# Values estimated by a neural network for real and hypothetical materials (not simulated directly)

formula & space group & functional & remark & top zone-centre optical mode [cm-1] \\
\hline
Li$_{4}$CoF$_{7}$ & No. 1 & ML-r2SCAN+U & without LO-TO splitting & 617 \\
BaMnF4 & I41/a & ML-r2SCAN+U & without LO-TO splitting & 428 \\
VAsO$_{4}$ & No. 52 & ML-r2SCAN & without LO-TO splitting & 955 \\
C$_{4}$H$_{12}$N$_{2}$O$_{8}$P$_{2}$Zn$_{2}$ & No. 2 & ML-r2SCAN+rVV10 & without LO-TO splitting & 3367 \\
Sr$_{3}$Ge$_{6}$PN$_{3}$O$_{9}$ & No. 143 & ML-r2SCAN & without LO-TO splitting & 988 \\
Sr$_{3}$CaTc$_{4}$O$_{12}$ & No. 194 & ML-r2SCAN & without LO-TO splitting & 801 \\
K$_{2}$SO$_{4}$ (potassium sulfate) & No. 14 & ML-r2SCAN & without LO-TO splitting & 1161 \\
Zr(IO3)4 & P-1 & ML-r2SCAN & without LO-TO splitting & 870 \\
CaLa$_{2}$CuTi$_{2}$O$_{9}$ & No. 14 & ML-HSE06 & without LO-TO splitting & 781 \\
SrAg$_{2}$GeSe$_{2}$S$_{2}$ & No. 18 & ML-r2SCAN & without LO-TO splitting & 375 \\
Mg$_{4}$Cd$_{3}$Sn$_{8}$Sb$_{4}$Te$_{2}$Mo$_{6}$ & No. 2 & ML-r2SCAN+U+rVV10 & without LO-TO splitting & 305 \\
SrCu(SO$_{3}$)$_{2}$ & No. 15 & ML-r2SCAN & without LO-TO splitting & 1085 \\